A fitted model's guesses for materials that may not exist.

ML-r²SCAN predicts that CsSrZnBO4H4F4(110) surface [#82] has an ionisation energy of 6.55 eV. ML-r²SCAN gives the (100) surface of Hg3BeS4 [I-42m] an ionisation energy of 5.96 eV. ML-r2SCAN+rVV10 predicts that SnIn9Sc3Sr4Te23(112) surface [#121] has an ionisation energy of 5.03 eV. ML-r²SCAN gives ReCoIn2O8(01-11) surface [#164] an ionisation energy of 6.75 eV. ML-r2SCAN+rVV10 predicts that the (100) surface of Pd2YP4Se2 [P21/c] has an ionisation energy of 5.44 eV. ML-r²SCAN gives Bi2Si2O7(100) surface [#92] an ionisation energy of 6.58 eV. ML-r²SCAN gives MnSrPCl(201) surface [#129] an ionisation energy of 3.74 eV. ML-r²SCAN predicts that the (0001) surface of Ba2NF [P-3m1] has an ionisation energy of 2.78 eV. ML-r²SCAN predicts that the (102) surface of KTaN2 [I-42d] has an ionisation energy of 3.09 eV. ML-r2SCAN+rVV10 gives the (112) surface of Be2SeS [P-4m2] an ionisation energy of 6.45 eV. ML-r2SCAN+rVV10 gives CuHP2O6(100) surface [#15] an ionisation energy of 5.33 eV. ML-r²SCAN predicts that Al2AgCsBr8(001) surface [#19] has an ionisation energy of 6.77 eV.